Learned estimates of DFT results.

a-NiPN (atomic ratio Ni:P:N = 22:17:61) by ML-r2SCAN (remark: a learned potential made the glass) -> gravimetric density 4.21 g/cm3
OsBa3AgO6 (space group C2/c) by ML-r2SCAN -> formation energy per atom -2.12 eV per atom
GaAs0.125P0.875/AlP on GaAs0.34P0.66(110) by ML-HSE06+SOC (remark: this method failed a lab check) -> conduction band step from the first layer to the second layer -0.59 eV
CuNi (0001) surface (space group R-3m) by an ML model of the study of adsorption in HSE06 (starting from r2SCAN's structures) -> E_ads of CO (HSE06) -1.72 eV
LiB6C (space group Amm2), Ni interstitial defect by an ML model of the study of a defect (r2SCAN+rVV10, against HSE06's band edges) (remark: further charges may be stable) -> formation energy of the defect with the Fermi level at mid-gap, under growth conditions that favour it 2.83 eV
GaZnBi2Sc4 (space group I4_1md) by ML-r2SCAN -> shear modulus G 36.9 GPa
K8BaCaBr12 (space group P-1), (110) surface by ML-r2SCAN+rVV10 -> surface energy σ 0.24 J/m²
yttrium (Y) (space group Fm-3m), copper dissolved at low concentration by ML-r2SCAN -> enthalpy of solution from the pure element 0.45 eV
CoMoY2 (space group P4/mmm) by ML-r2SCAN -> predicted band gap Eg 0.00 eV
TiPt8 in contact with Si(100), with Ag segregation by ML-r2SCAN -> interface energy per unit area -1.09 J/m²
NaB3N (space group P-3m1) by ML-G0W0 with spin-orbit coupling -> predicted band gap Eg 3.05 eV
Mg3Se2S (space group Cc), Zr at the Mg position by an ML model of the study of a defect (r2SCAN+rVV10, against HSE06's band edges) (remark: further charges may be stable) -> formation energy of the defect with the Fermi level at mid-gap, under growth conditions that favour it 1.22 eV
Sr(001) on TiSi2(111) (C49 structure) by ML-r2SCAN+rVV10 (remark: this method failed a lab check) -> ideal work of separation 1.63 J/m²
Rb3ZnCu3Ag2F13 (space group P-3m1) by ML-HSE06 -> predicted band gap Eg 3.14 eV
Zn7Pd4Y3 (001) surface (space group C2/m) by ML-r2SCAN -> surface energy σ 1.23 J/m²
Ga3CoEr2 (space group P6_3/mmc) by ML-r2SCAN (remark: 4f levels left out) -> predicted band gap Eg 0.00 eV